Provenance: each value below was estimated by a machine-learned model emulating the named method, and none was calculated or measured. Some random noise has been added.

The short answer is that the ML-r2SCAN segregation energy (negative when the best interface site is more stable than a site inside the semiconductor) for Cu on Si(110) with an extra Cl atom between lattice sites at the interface (remark: an idealized interface) is -1.3 eV.
For one Cr atom in an interstitial position located at the Ge(001)/a-La₀.₆Al₀.₄O₁.₅ boundary (remark: an idealized interface; a learned potential made the glass), the segregation energy (energy change on moving the dopant from inside the semiconductor to its most stable interface site) at the ML-r2SCAN level of theory is -2.3 eV.
[ML-r2SCAN] The best-site segregation energy for interstitial Ag in the interfacial region of Zr₅Ge₃ (Mn5Si3 type)/Ge(111) (remark: an idealized interface) is -0.82 eV.
In the case of the Ti_i defect at the plane of contact between CaAl₂ and Si(001) (remark: an idealized interface), the dopant segregation energy (best interface site relative to the semiconductor interior, negative if the interface is preferred) from ML-r2SCAN is -0.9 eV.
We consider an interface between ZrZn (relaxed from COD 1540230) and Ge(110) containing an extra Sc atom between lattice sites (remark: an idealized interface), for which the ML-r2SCAN segregation energy (dopant energy at the best interface site minus that inside the semiconductor) is -2.15 eV.
Here the dopant segregation energy (positive if the dopant prefers the semiconductor interior to every interface site) for an interface between NbSi₂ (CrSi2 type) and SiGe(001) containing one O atom in an interstitial position (remark: an idealized interface) is given by ML-r2SCAN as about -1.53 eV.
In the ML-r2SCAN description of Al substituting for Ge at the junction of Ru₂Si and Ge(111) (remark: an idealized interface), the interfacial segregation energy is -1.1 eV.
Property: segregation energy per dopant atom; system: a single Zn atom replacing Ge at the interface between Zr₅Ge₃ (Mn5Si3 type) and Ge(110) (remark: an idealized interface); ML-r2SCAN value: -1.2 eV.
Within the ML-r2SCAN approximation, the bulk-to-interface transfer energy (dopant energy at the best interface site minus that in the semiconductor) for the Zn_i defect at an interface site in the LaCu₂/Si(111) stack (remark: an idealized interface) takes the value -2.02 eV.
The interface segregation energy (lowest-energy interface site minus semiconductor bulk site) obtained with ML-r2SCAN for Bi (arsenic type) on Ge(001) with As on the Ge sublattice at the interface (remark: an idealized interface) is -0.66 eV.
The segregation energy (best interface site versus semiconductor bulk, negative values favour pile-up) that ML-r2SCAN assigns to an interstitial Mo atom at the Si(110) face beneath a layer of V₃Ge (remark: an idealized interface) is about -2.17 eV.
For a single Zr interstitial at the interface of Si(110) with an overlayer of Hf₂Ga₃ (remark: an idealized interface), ML-r2SCAN gives the segregation energy (minimum dopant energy over interface sites minus its energy within the semiconductor) as about -3.2 eV.
For an extra Al atom between lattice sites at the interface between NbN and Ge(001) (remark: an idealized interface), ML-r2SCAN gives the dopant segregation energy (best interface site relative to the semiconductor interior, negative if the interface is preferred) as about -2.4 eV.
ML-r2SCAN puts the segregation energy (negative when the best interface site is more stable than a site inside the semiconductor) for a substitutional Bi atom located at the Si(110)/Pt₃In boundary (remark: an idealized interface) at -1.0 eV.
The table lists the ML-r2SCAN segregation energy per atom (most stable interface position minus a position inside the semiconductor) for Sb substituting for Si located at the Si(110)/Sc₂Pt boundary (remark: an idealized interface) as -1.40 eV.
ML-r2SCAN puts the interface segregation energy for an extra Pd atom between lattice sites placed at the a-Ho₂Si₂O₇-on-Si(001) interface (remark: an idealized interface; a learned potential made the glass) at -0.3 eV.
For S at an interstitial site in the interfacial region of Al/SiGe(110) (remark: an idealized interface), the interface segregation energy (referenced to the dopant inside the semiconductor, negative if the best interface site attracts it) expected from ML-r2SCAN is -1.7 eV.
